monoclinic In4 Nd1 O12 Y3 (No. 6), calculated at 300 K by ML-r²SCAN => isotopically pure lattice thermal conductivity 2.77 W/(m·K)
orthorhombic Ac1 H5 Os1 (No. 63), temperature: 300 by ML-r²SCAN => average LTC at 300 K excluding isotope scattering, from r2SCAN Boltzmann transport calculations 6.9 W/(m·K)
monoclinic ordered SnTe0.25Se0.75 (No. 6) by ML-r²SCAN+rVV10 => average LTC at 300 K excluding isotope scattering, from r2SCAN Boltzmann transport calculations 1.29 W/(m·K)
orthorhombic Ag1 O8 P3 (No. 72), calculated at 300 K by ML-r²SCAN => isotopically pure lattice thermal conductivity 1.72 W/(m·K)
ErYAl2O6 (Pmc21) by ML-r²SCAN => average LTC at 300 K excluding isotope scattering, from r2SCAN Boltzmann transport calculations 9.3 W/(m·K)
monoclinic Ba4 Fe12 Mn3 P3 Pt2 Se14 (No. 13) by ML-r²SCAN+rVV10 => average LTC at 300 K excluding isotope scattering, from r2SCAN Boltzmann transport calculations 0.82 W/(m·K)
trigonal ordered Mg0.5Zn0.5Se0.5S0.5 (No. 156), calculated at 300 K by ML-r²SCAN => isotopically pure lattice thermal conductivity 17.1 W/(m·K)
monoclinic In2 N7 P3 (No. 15), calculated at 300 K by ML-r²SCAN => isotopically pure lattice thermal conductivity 4.9 W/(m·K)
cubic Ru2 Si1 Ti1 (No. 225) by ML-r²SCAN => average LTC at 300 K excluding isotope scattering, from r2SCAN Boltzmann transport calculations 40 W/(m·K)
monoclinic Cd1 O6 Sr5 (No. 12) by ML-r²SCAN => average LTC at 300 K excluding isotope scattering, from r2SCAN Boltzmann transport calculations 3.3 W/(m·K)
monoclinic N2 Ni2 O7 (No. 14), calculated at 300 K by ML-r²SCAN+U => isotopically pure lattice thermal conductivity 3.05 W/(m·K)
monoclinic Ag2 Cd1 Ge1 S3 Te1 (No. 8) by ML-r²SCAN+rVV10 => average LTC at 300 K excluding isotope scattering, from r2SCAN Boltzmann transport calculations 0.55 W/(m·K)
Pt4Ge3Sb2Te3 (P1) by ML-r²SCAN => average LTC at 300 K excluding isotope scattering, from r2SCAN Boltzmann transport calculations 11.5 W/(m·K)
orthorhombic Ba1 Sb1 Te3 (No. 19) by ML-r²SCAN+D4 => average LTC at 300 K excluding isotope scattering, from r2SCAN Boltzmann transport calculations 0.49 W/(m·K)
rhombohedral Cl1 H4 K5 (No. 166) by ML-r²SCAN+rVV10 => average LTC at 300 K excluding isotope scattering, from r2SCAN Boltzmann transport calculations 1.98 W/(m·K)
FeTc2N2O10 (Cc), at 300 K by ML-r²SCAN+U => isotopically pure lattice thermal conductivity 1.57 W/(m·K)
Rb14Ce7Y7MoSe30 (P1), at 300 K by ML-r²SCAN+rVV10 => isotopically pure lattice thermal conductivity 1.03 W/(m·K)
Hg2SnS4 (Pnma), at 300 K by ML-r²SCAN+rVV10 => isotopically pure lattice thermal conductivity 0.58 W/(m·K)
monoclinic Al1 Br3 N1 S1 (No. 14) by ML-r²SCAN => average LTC at 300 K excluding isotope scattering, from r2SCAN Boltzmann transport calculations 0.72 W/(m·K)
orthorhombic Ag3 Ca16 Ge2 O24 Sr1 (No. 33), calculated at 300 K by ML-r²SCAN => isotopically pure lattice thermal conductivity 2.42 W/(m·K)
trigonal Be7 O8 Zn1 (No. 156), temperature: 300 by ML-r²SCAN => average LTC at 300 K excluding isotope scattering, from r2SCAN Boltzmann transport calculations 59 W/(m·K)
orthorhombic B2 Co1 Mn2 O6 (No. 62), calculated at 300 K by ML-r²SCAN+U => isotopically pure lattice thermal conductivity 4.4 W/(m·K)
orthorhombic In1 K3 Sb2 (No. 72), calculated at 300 K by ML-r²SCAN+rVV10 => isotopically pure lattice thermal conductivity 0.72 W/(m·K)
monoclinic K4 O9 Rb2 Sn3 (No. 6) by ML-r²SCAN => average LTC at 300 K excluding isotope scattering, from r2SCAN Boltzmann transport calculations 0.74 W/(m·K)